Al₄SbAs₂N (P2₁/c, #14)
functional: ML-HSEsol
estimated energy gap: 0.76 eV

sodium antimonide (P-1, #2)
functional: ML-r2SCAN+rVV10
effective mass of holes: 1.28 m_0

HgCdBa₂Se₄ (P4mm, #99)
functional: ML-r²SCAN
r2SCAN electronic dielectric constant: 6.47

In0.1875Ga0.8125As/Si on In0.25Ga0.75As(110)
functional: ML-HSE06+SOC
remark: this method failed a lab check
conduction band lineup (Si measured from In₀.₁₈₇₅Ga₀.₈₁₂₅As): -0.15 eV